Estimates, from a fitted model

For each compound: ML-estimated heat conductivity [W/(m K)]; ML-estimated formation energy [eV atom⁻¹]; ML-estimated Debye temperature [kelvin]; ML-estimated melting point [K]
BaBiS2 | 1.38 -1.34 191 1314
SrFPbBiSe3 | 0.67 -1.38 184 1159
Tb2Zr2O7 (C2/m) | 1.97 -3.84 517 2484
Ta4S5 | 3.32 -1.10 291 1911
Be0.2Zn0.8O | 13.7 -2.06 490 1989
TlZnAlS4 | 1.30 -0.88 253 1156
As1.1S0.7Te1.3 | 0.99 -0.06 179 647
TlBi0.4Sb0.6S2 | 0.60 -0.36 170 866
Mg0.11Fe1.89SiO4 | 2.95 -2.25 523 1603
Hg3P2PtCl3O16 | 1.06 -0.85 199 652
AlAg2SbTl2Se7 | 0.341 -0.38 148 795
KAgI2 | 0.409 -0.99 119 692
InH6O3F3 | 1.94 -1.57 338 554
InCuBiTeS2 | 0.68 -0.42 193 982
CaFeH4S2O10 | 1.96 -1.70 445 824
Sr3BAs3 (P4/mmm) | 1.82 -0.92 225 1428
Ba0.3Mn0.7S | 1.50 -1.50 282 1596
ScH3 | 12.3 -0.52 708 1218
NaTlTe2 | 0.70 -0.52 126 796
GeO | 6.4 -1.41 380 1023
PdH6N2O2 | 2.26 -0.52 306 498
TaH5 | 18.7 0.09 357 499
Cu3NbS2.6Se1.4 | 2.86 -0.67 277 1345
Ba5Ga4Bi5 | 1.02 -0.76 154 1122